| formula | space group | system | theory | remark | result |
|---|---|---|---|---|---|
| 53Al$_2$O$_3$-47Ta$_2$O$_5$ glass (mol%) | - | - | ML-r2SCAN+rVV10 | a learned potential made the glass | ρ 5.85 g/cm3 |
| monoclinic Y$_6$As$_5$Se(001) surface | C2/m | - | ML-r2SCAN+rVV10 | - | work function φ 3.41 eV |
| MoSi$_2$(110)/1L GaTe contact | - | - | ML-r2SCAN+rVV10 | - | W$_{ad}$ (unrelaxed) 0.81 J m-2 |
| Al$_3$Sc(111)/LiCl(110) | - | - | ML-r2SCAN+rVV10 with HSE06 band edges | - | n-type barrier height 3.56 eV |
| YCuS$_2$(100)/Zr$_3$Te(110) | - | - | ML-r2SCAN+rVV10 | this method failed a lab check | work of separation W$_{sep}$ 2.27 J m-2 |
| solid solution of technetium in copper at a temperature of 550 K | - | - | ML-r2SCAN | - | ΔG$_{seg}$ at grain boundaries -0.30 eV |
| tetragonal MgAl$_3$In$_2$SnP$_7$ | I$\bar{4}$ | - | ML-HSE06 | - | predicted bandgap 2.27 eV |
| tetragonal Y$_4$TiRh$_3$ | I4/mmm | - | ML-r2SCAN | - | elastic shear modulus 34.2 GPa |
| orthorhombic Li$_{21}$Mg$_2$Se$_5$S$_{11}$ | Pmc2$_1$ | - | ML-r2SCAN | - | predicted bandgap 0.08 eV |
| triclinic Cd$_3$Ta$_2$O$_8$ | P$\bar{1}$ | - | ML-r2SCAN | - | hole effective mass 3.7 m0 |
| monoclinic Rb$_2$SnAs$_2$Se$_6$ | P2$_1$ | - | ML-HSE06 | - | predicted bandgap 1.77 eV |
| solid solution of tellurium in titanium at a temperature of 750 K | - | - | ML-r2SCAN | - | ΔG$_{seg}$ at grain boundaries -0.44 eV |
| hexagonal Ni$_2$AsSe(10$\bar{1}$0) surface | P$\bar{6}$m2 | - | ML-r2SCAN | - | work function φ 5.05 eV |
| rhombohedral Ra$_2$Ge$_3$S$_8$ | R32 | - | ML-HSE06 | - | electronic contribution to the dielectric constant 4.46 |
| rhombohedral Tl$_2$IrBr$_2$F$_4$ | R3m | - | ML-r2SCAN | - | predicted bandgap 0.12 eV |
| Fm-3m LiCl(100) on Pnma SnSe(100) | - | - | ML-r2SCAN+rVV10 with HSE06 band edges | - | barrier height for holes going from LiCl to SnSe -3.24 eV |
| KMgF$_3$(110)/CuAlTe$_2$(110) interface, lattice match 2 | - | - | ML-r2SCAN+rVV10 with HSE06 band edges | - | barrier height for holes going from KMgF$_3$ to CuAlTe$_2$ -6.38 eV |
| Pnnm OsP2(101) on Fd-3m C(100) | - | - | ML-r2SCAN+rVV10 with HSE06 band edges | - | barrier height for holes going from OsP$_2$ to C 0.48 eV |
| 84.5SiO$_2$-12.4ZnO-3.1Al$_2$O$_3$ glass (mol%) | - | - | ML-r2SCAN with HSE06's shift | a learned potential made the glass; this method failed a lab check | predicted Tauc band gap 5.73 eV |
| trigonal Au$_2$InGaO$_6$ | P31m | - | ML-r2SCAN+U | without LO-TO splitting | highest Γ-point phonon frequency 690 cm⁻¹ |
| MgHfTeO6 | P312 | - | ML-r2SCAN+U | - | hole effective mass 4.1 m0 |
| a-SiO$_2$/a-HfO$_2$ heterostructure with a ternary oxide interlayer of 75 cation% Rb and 25 cation% Gd | - | - | ML-r2SCAN | a learned potential made the glass; this method failed a lab check; the HfO2 is largely crystalline | V$_t$ shift -1.721 V |
| tetragonal NaLi$_3$Y$_4$Te$_8$ | P$\bar{4}$ | - | ML-HSE06 | - | enthalpy of formation -1.49 eV atom⁻¹ |
| UN2C | Pbam | - | ML-r2SCAN | - | elastic shear modulus 76 GPa |
| orthorhombic NaV$_3$O$_5$(NbO$_4$)$_2$ | Pna2$_1$ | - | ML-r2SCAN+U | - | elastic shear modulus 35.5 GPa |
| LaPd5 on O-terminated diamond(111) | - | - | ML-r2SCAN with HSE06 band edges | this method failed a lab check | n-type barrier height 4.27 eV |
| orthorhombic Sc$_5$InGa$_3$Sn$_2$Rh$_4$ | Cmm2 | - | ML-r2SCAN | - | enthalpy of formation -0.83 eV atom⁻¹ |
| Cu2PtSiS4 | Pc | (010) surface | ML-r2SCAN+rVV10 | - | valence band maximum below the vacuum level 5.33 eV |
| tetragonal CsKPtC$_2$ | P4$_1$2$_1$2 | temperature: 300 | ML-r2SCAN | - | isotropic average of the lattice thermal conductivity tensor at 300 K without isotopic disorder (phonon Boltzmann equation, r2SCAN meta-GGA) 3.4 W/m·K |
| AgNbO$_3$/SrTiO$_3$ interface on PbSn$_{0.5}$Ti$_{0.5}$O$_3$(001) | - | - | an ML model of a dielectric-dependent hybrid + SOC | this method failed a lab check | barrier height for holes going from AgNbO$_3$ to SrTiO$_3$ 0.48 eV |
| Cu(111)/1L GaS contact | - | - | ML-r2SCAN+rVV10 with HSE06 band edges | this method failed a lab check | n-type barrier height 0.55 eV |
| bilayer BaSbSe2H | - | - | ML-r2SCAN+rVV10 | this method failed a lab check | ideal work of separation 0.348 J m-2 |